These calculated values have been blurred a little, so none is exact

Q: What does approximate HSE06 give for the Si_{Hf}–N_{O} pair in polar orthorhombic hafnium dioxide (Pca21, No. 29) (remark: N_O–Si_Hf(-6) may not be converged; some electrons of N_O–Si_Hf(-6) may be the host's own)?
A: The binding energy E_b (Fermi level at the conduction band minimum, positive = bound) is 0.49 eV.

Task: estimate the approximate HSE06 result for the H_{i}–La_{Zr} pair in monoclinic zirconium oxide.
Answer: binding energy E_b ((La_{Zr}-H_{i})^{+} from La_{Zr}^{0} + H_{i}^{+}, positive = bound) 0.39 eV

Q: What does approximate HSE06 give for the Cu_{i}–C_{Si} pair in α-quartz silicon(IV) oxide (P3221, No. 154) (remark: C_Si–Cu_i(-3) can rearrange into a lower defect; the host may rearrange around C_Si–Cu_i(-3); some electrons of C_Si–Cu_i(-3) may be the host's own; C_Si–Cu_i(-3) may not be converged; C_Si–Cu_i can rearrange into a lower defect; some electrons of C_Si(-2) may be the host's own; the host may rearrange around C_Si(-2); the host may rearrange around Cu_i(-1))?
A: The binding energy E_b (Fermi level at the conduction band minimum, positive = bound) is 1.98 eV.

Q: What does approximate HSE06 give for the H_{i}–Va_{C} pair in 4H-carborundum (P63mc, No. 186)?
A: The binding energy E_b ((Va_{C}-H_{i})^{3+} from Va_{C}^{2+} + H_{i}^{+}, positive = bound) is 0.7 eV.